These calculated values have been blurred a little, so none is exact.

System: Sc on Ga's site next to interstitial Ga in wurtzite GaN (P63mc) (remark: Sc_Ga–Ga_i(+3) has rearranged away from the named sites); functional: approximate HSE06; metastable transition level below conduction band (+3/+2): 0.70 eV.
In the case of B substituting for Si on the film side of the interface between Si and amorphous Ti₀.₅₀Si₀.₅₀ (sample 7, site 11, coordinated by 7 Ti and 2 Si), the shift of the electron barrier from approximate r2SCAN (VASP, relaxed) is 0.02 eV.
With exchange and correlation described by approximate r2SCAN, the lowest energy found relative to the nearest pair (charge +1, 4.52 Å apart) for Al on Si's site next to S on Si's site in diamond cubic Si (Fd-3m) is 1.0 eV.
In approximate r2SCAN, the segregation energy (from the interior of Si) associated with S substituting for Ge or Si at the Ge/Si(001) heterointerface (incorporated dose: 1.69x10^14 at/cm2) is about 0.06 eV.
